Machine-learning estimates, not calculations

ML-predicted r2SCAN+rVV10 predicts that Fm-3m Au(111) on Cmcm Y3Ge4(001) has a work of separation of 2.3 J/m2.
ML-predicted r2SCAN+rVV10 gives tetragonal V₈N(110)/cubic AlAs(110) (remark: this method failed a lab check: work of separation) a work of separation of 2.65 J/m2.
ML-predicted r2SCAN+rVV10 predicts that TiO₂(101) (P4₂/mnm)/cubic Rb₂O(111) has a work of separation of 0.5 J/m2.
ML-predicted r2SCAN+rVV10 gives trigonal Sc₂C(011̄1)/tetragonal PtS(110) (remark: this method failed a lab check: work of separation) a work of separation of 3.08 J/m2.
ML-predicted r2SCAN+rVV10 predicts that tetragonal Ir₃Si(101)/trigonal Ti₃O(101̄0) has a work of separation of 4.88 J/m2.
ML-predicted r2SCAN+rVV10 predicts that hexagonal Ti(0001)/tetragonal Pt₃Ge(112) has a work of separation of 5.21 J/m2.
ML-predicted r2SCAN+rVV10 gives cubic SrTl(111)/cubic BaF₂(111) (remark: this method failed a lab check: work of separation) a work of separation of 0.5 J/m2.
ML-predicted r2SCAN+rVV10 gives monoclinic TiO(201)/trigonal Ag₂F(011̄1) a work of separation of 2.8 J/m2.
ML-predicted r2SCAN+rVV10 predicts that cubic SrHg(100)/cubic LaSb(100) has a work of separation of 0.98 J/m2.
ML-predicted r2SCAN+rVV10 predicts that the Mg(0001)/Ti-terminated aluminium diboride-type TiB₂(0001) interface (remark: this method has passed no lab check, and failed one on pairs that react) has a work of separation of 2.74 J/m2.
ML-predicted r2SCAN+rVV10 predicts that P63/mcm Nb5N6(0001) on Fm-3m Pt(111) has a work of separation of 3.65 J/m2.
ML-predicted r2SCAN+rVV10 predicts that tetragonal Nb₄N₅(001)/trigonal HfTe₂(0001) has a work of separation of 0.87 J/m2.
ML-predicted r2SCAN+rVV10 predicts that hexagonal NiSb(101̄0)/tetragonal BaO₂(001) (remark: this method failed a lab check: work of separation) has a work of separation of 0.38 J/m2.
ML-predicted r2SCAN+rVV10 predicts that Pm-3m CsAu(110) on Pnma GdAlO3(001) has a work of separation of 0.35 J/m2.
ML-predicted r2SCAN+rVV10 predicts that the Cu₃Au(111)/molybdenum disilicide-type WSi₂(101) interface (remark: this method has passed no lab check, and failed one on pairs that react) has a work of separation of 3.07 J/m2.
ML-predicted r2SCAN+rVV10 gives cubic KZnF₃(110)/rhombohedral CdCN₂(112̄0) a work of separation of 0.8 J/m2.
ML-predicted r2SCAN+rVV10 gives Cu3Au-type VIr₃(100)/hexagonal Sc₅Si₃(101̄0) a work of separation of 5.13 J/m2.
ML-predicted r2SCAN+rVV10 gives P-6m2 MoP(10-10) on F-43m BN(100) (remark: this method failed a lab check: work of separation) a work of separation of 1.54 J/m2.
ML-predicted r2SCAN+rVV10 gives the In(101)/rock salt-type KBr(001) interface (remark: this method failed a lab check: a work of adhesion's change between two substrates) a work of separation of 0.26 J/m2.
ML-predicted r2SCAN+rVV10 predicts that tetragonal ZnGa₂Te₄(100)/tetragonal BaCu₂O₂(001) has a work of separation of 0.62 J/m2.
ML-predicted r2SCAN+rVV10 gives Fd-3m NdMg2(111) on Pnma Cr3C(010) a work of separation of 3.51 J/m2.
ML-predicted r2SCAN+rVV10 gives hexagonal Y₅Ge₃(0001)/hexagonal Be(0001) a work of separation of 2.15 J/m2.
ML-predicted r2SCAN+rVV10 gives tetragonal PrOCl(001)/t-HfO₂(001) a work of separation of 0.38 J/m2.
ML-predicted r2SCAN+rVV10 predicts that tetragonal CoSn₂(100)/L12 NbRh₃(111) has a work of separation of 2.82 J/m2.
ML-predicted r2SCAN+rVV10 gives matlockite-type BaHCl(001)/TiO₂(110) (P4₂/mnm) a work of separation of 0.43 J/m2.
ML-predicted r2SCAN+rVV10 gives CsCl-type PrMg(100)/SiC(100) (F4̄3m) (remark: this method failed a lab check: work of separation) a work of separation of 4.11 J/m2.
ML-predicted r2SCAN+rVV10 predicts that cubic CoSi(110)/B2 PrCd(110) has a work of separation of 2.64 J/m2.
ML-predicted r2SCAN+rVV10 gives P4/mbm V3B2(100) on R-3m RbNdSe2(10-14) (remark: this method failed a lab check: work of separation) a work of separation of 1.64 J/m2.
ML-predicted r2SCAN+rVV10 gives face-centered cubic Au(111)/trigonal SnS₂(0001) (remark: this method failed a lab check: work of separation) a work of separation of 0.47 J/m2.
ML-predicted r2SCAN+rVV10 gives hexagonal LaGa₂(0001)/β-DyH₂(111) a work of separation of 1.79 J/m2.
ML-predicted r2SCAN+rVV10 gives cubic HfW₂(110)/cubic CuCl(110) (remark: this method failed a lab check: work of separation) a work of separation of 2.7 J/m2.
ML-predicted r2SCAN+rVV10 predicts that monoclinic CoGe(001)/hexagonal Ti₂AlC(0001) has a work of separation of 4.33 J/m2.